Machine-learning estimates, not calculations

| crystal | theory | remark | work of separation [J/m²] |
|---|---|---|---|
| Pm(0001) (P6<sub>3</sub>/mmc)/Zr<sub>3</sub>O(0001) (R-3c) interface | ML-estimated r²SCAN+rVV10 | - | 2.8 |
| Cr(110) on ZnWO4(010) (wolframite structure) | ML-estimated r²SCAN+rVV10 | this method failed a lab check: a work of adhesion's change between two substrates | 1.9 |
| MoGe<sub>2</sub>(001) (Pnma)/KO(110) (Cmce) interface | ML-estimated r²SCAN+rVV10 | this method failed a lab check: work of separation | 1.9 |
| LuNiSb(100) (F-43m)/LaOF(001) (P4/nmm) interface | ML-estimated r²SCAN+rVV10 | - | 1.3 |